These calculated values have been blurred a little, so none is exact

Crystal & System & Method & Energy of the +3/+2 transition above the valence band top [eV] \\
\hline
4H-SiC & P on C's site next to S on C's site & approximate HSE06 & 2.18 \\